| Compound | Symmetry | System | Method | Remark | Result |
|---|---|---|---|---|---|
| calcium indium nitride (Ca<sub>3</sub>InN) | Pm-3m, #221 | neutral N-site vacancy, N-rich | ML-r²SCAN | - | E<sub>form</sub> 2.2 eV |
| barium silver sulfide (BaAgS<sub>5</sub>) | C2/c, #15 | - | ML-HSE | - | predicted bandgap energy 0.0 eV |
| In<sub>0.3125</sub>Al<sub>0.3125</sub>Ga<sub>0.375</sub>P/GaAs<sub>0.75</sub>Sb<sub>0.25</sub> heterojunction grown on GaSb(001) | - | - | ML-HSE06+SOC | this method failed a lab check | conduction-band offset (GaAs<sub>0.75</sub>Sb<sub>0.25</sub> minus In<sub>0.3125</sub>Al<sub>0.3125</sub>Ga<sub>0.375</sub>P) -0.3 eV |
| Fm-3m InTe(111)/F-43m GaAs(111)B | - | - | ML-r2SCAN+rVV10 with HSE06 band edges | this method failed a lab check | E<sub>c</sub> − E<sub>F</sub> at the interface 1.0 eV |